Estimated by a model fitted to DFT

ML-predicted HSE06 gives one Si atom in an interstitial position immediately neighbouring N at an interstitial site in silicon a binding energy of the pair in charge state +1 of 3.5 eV. surrogate HSE06 predicts that Ta on Hf's site next to W on Hf's site in HfZrO4 in Pc (an ordered alloy) has a defect-pair binding energy for Ta_Hf(0) + W_Hf(-2) → Ta_Hf–W_Hf(-2) of 0.46 eV. surrogate HSE06 gives the Br-on-O substitution immediately neighbouring the Si-on-Hf substitution in polar orthorhombic HfO2 a binding energy for all-neutral constituents of 1.71 eV. ML-predicted HSE06 gives the nearest-neighbour pair of the Y-on-Zr substitution and Mg on the Zr sublattice in monoclinic ZrO2 a defect-pair binding energy for Mg_Zr(+1) + Y_Zr(-1) → Mg_Zr–Y_Zr(0) of 0.76 eV. ML-estimated HSE06 predicts that Nb substituting for Al next to the Ni-on-Al substitution in α-Al2O3 has a binding energy (positive if they attract) (Nb_Al(+1) + Ni_Al(-1) → Nb_Al–Ni_Al(0)) of 0.76 eV. ML-HSE06 predicts that O substituting for C beside Mo on the C site in 4H-SiC has a pair binding energy at total charge +3 of -0.44 eV. ML-HSE06 gives Si on In's site next to interstitial vanadium (V, which isn't a vacancy) in InGaZnO4 in P2/m (an ordered alloy) a binding energy of the complex for neutral defects (isolated defects minus complex) of 0.63 eV. ML-HSE06 predicts that the Li_Si substitutional defect with one K atom in an interstitial position as its nearest neighbour in α-quartz SiO2 has a complex binding energy for total charge -2 of 3.51 eV.